Estimated by a model fitted to DFT

Interstitial Na beside B replacing a Si atom in 4H-SiC (space group P63mc) was studied in estimated HSE06, where its binding energy (positive if they attract) (Fermi level at the conduction band's bottom) equals 0.93 eV.
Within estimated HSE06, a nearest-neighbor pair of a Mn_i interstitial and Sb on the Si site in silicon (remark: shallow levels aren't counted) is found to have a ε(+2/+1) referenced to the valence band edge of 0.66 eV.